Rough figures, taken from calculations and perturbed at random

approximate HSE06 run on monoclinic HfO2 (P21/c), Ti on Hf's site next to interstitial N (remark: Ti_Hf–N_i(-3) can rearrange into a lower defect; Ti_Hf–N_i can rearrange into a lower defect; N_i(-3) can rearrange into a lower defect; the host may rearrange around N_i(-3); N_i can rearrange into a lower defect) finished: Eb (Ti(Hf)^0 + N(i)^3- ⇌ (Ti(Hf)-N(i))^3-, positive means attraction) = 0.65 eV
approximate HSE06 run on alpha-Al2O3, silicon-titanium pair (SiAl–TiAl) finished: (2-/3-) triple acceptor level above the valence band = 8.6 eV
approximate HSE06 run on h-BN (P6_3/mmc), magnesium-magnesium pair (MgB–MgB) (remark: Mg_B–Mg_B can rearrange into a lower defect) finished: Eb (EF = Ev + Eg/2, positive means attraction) = 1.04 eV
approximate HSE06 run on diamond cubic Si (Fd-3m), In on Si's site next to interstitial Na finished: Eb (neutral pair from neutral constituents, positive means attraction) = 1.55 eV